Estimated by a model fitted to DFT

cubic Mo(110) with a TiSi2(010) [Fddd] overlayer; ML-estimated r2SCAN+rVV10; work of separation: 4.2 J/m²
orthorhombic Sr2SnS4(010) with an orthorhombic ScGe(010) overlayer; ML-estimated r2SCAN+rVV10 (remark: this method failed a lab check: work of separation); work of separation: 0.9 J/m²
GeO2(0001) (quartz type)/Tl(0001) interface; ML-estimated r2SCAN+rVV10 (remark: this method failed a lab check: a work of adhesion's change between two substrates); work of separation: 0.5 J/m²
TaN(10-11) [P-6m2] with a W(111) [Im-3m] overlayer; ML-estimated r2SCAN+rVV10; work of separation: 5.4 J/m²
P6/mmm LaGa2(0001) on Fm-3m Ir(110); ML-estimated r2SCAN+rVV10; work of separation: 4.3 J/m²
hexagonal V2AlC(0001) with a hexagonal Sc5Si3(0001) overlayer; ML-estimated r2SCAN+rVV10; work of separation: 4.2 J/m²
cubic FeCo(110) with a tetragonal MoO2(100) overlayer; ML-estimated r2SCAN+rVV10; work of separation: 2.2 J/m²
I4/mcm Zr2Si(211) on Fm-3m Pd(111); ML-estimated r2SCAN+rVV10; work of separation: 4.6 J/m²
P63/mmc Hf2S(0001) on Pm-3m TiRu(110); ML-estimated r2SCAN+rVV10; work of separation: 4.4 J/m²
orthorhombic Si2N2O(100) with a rhombohedral KLaTe2(0001) overlayer; ML-estimated r2SCAN+rVV10; work of separation: 0.7 J/m²
orthorhombic ZrO2(210) with a monoclinic Lu2WO6(100) overlayer; ML-estimated r2SCAN+rVV10; work of separation: 1.9 J/m²
orthorhombic perovskite-structured CaSnO3(001)/Al(001) interface; ML-estimated r2SCAN+rVV10 (remark: this method failed a lab check: a work of adhesion's change between two substrates); work of separation: 2.5 J/m²
P63/mmc PdTe(10-10) on Fm-3m NaBr(110); ML-estimated r2SCAN+rVV10 (remark: this method failed a lab check: work of separation); work of separation: 0.3 J/m²
orthorhombic ZrGeTe4(010) with a cubic ScPtSb(110) overlayer; ML-estimated r2SCAN+rVV10; work of separation: 0.7 J/m²
hexagonal Ti2InN(0001) with a cubic Mo3Ga(111) overlayer; ML-estimated r2SCAN+rVV10; work of separation: 4.4 J/m²
hexagonal K3As(0001) with an orthorhombic Hf3AlN(001) overlayer; ML-estimated r2SCAN+rVV10 (remark: this method failed a lab check: work of separation); work of separation: 1.2 J/m²
cubic LaAlO3(110) with an orthorhombic SrRuO3(010) overlayer; ML-estimated r2SCAN+rVV10 (remark: this method failed a lab check: work of separation); work of separation: 1.4 J/m²
tetragonal CdGeAs2(110) with a monoclinic ZrTe3(001) overlayer; ML-estimated r2SCAN+rVV10 (remark: this method failed a lab check: work of separation); work of separation: 0.3 J/m²
Ti-terminated Mn5Si3-structured Ti5Si3(10−11)/Pt(111) interface; ML-estimated r2SCAN+rVV10 (remark: this method has passed no lab check, and failed one on pairs that react); work of separation: 5.4 J/m²
rhombohedral MoS2(0001) with a cubic KMgF3(110) overlayer; ML-estimated r2SCAN+rVV10; work of separation: 0.2 J/m²
rhombohedral Sr2NI(10-14) with a cubic Cr(100) overlayer; ML-estimated r2SCAN+rVV10 (remark: this method failed a lab check: work of separation); work of separation: 1.1 J/m²
cubic Si(111) with a hexagonal ZnS(0001)A overlayer; ML-estimated r2SCAN+rVV10; work of separation: 1.6 J/m²
tetragonal FePt(101) with a cubic Co2MnGe(100) overlayer; ML-estimated r2SCAN+rVV10; work of separation: 4.4 J/m²
Fm-3m ScSb(100) on P63/mmc MnAs(10-10); ML-estimated r2SCAN+rVV10; work of separation: 0.9 J/m²
cubic CsHgF3(100) with a cubic NaH(100) overlayer; ML-estimated r2SCAN+rVV10; work of separation: 1.4 J/m²
TaN(10-10) [P-62m] with a cubic ZrB12(111) overlayer; ML-estimated r2SCAN+rVV10; work of separation: 5.1 J/m²
cubic YN(100) with a cubic RbCl(100) overlayer; ML-estimated r2SCAN+rVV10; work of separation: 0.3 J/m²
monoclinic AlNbO4(001) with a tetragonal Sn(100) overlayer; ML-estimated r2SCAN+rVV10 (remark: this method failed a lab check: work of separation); work of separation: 0.3 J/m²
P42/mnm CoGa3(111) on Fm-3m PbSe(111); ML-estimated r2SCAN+rVV10 (remark: this method failed a lab check: work of separation); work of separation: 0.9 J/m²
tetragonal Ba2ZnN2(101) with a tetragonal LuVO4(100) overlayer; ML-estimated r2SCAN+rVV10; work of separation: 0.6 J/m²
rhombohedral B(01-12) with an orthorhombic Na2PtO2(011) overlayer; ML-estimated r2SCAN+rVV10; work of separation: 2.7 J/m²
orthorhombic perovskite-structured LaInO3(100)/Pt3Sn(111) interface; ML-estimated r2SCAN+rVV10 (remark: this method failed a lab check: a work of adhesion's change between two substrates); work of separation: 1.4 J/m²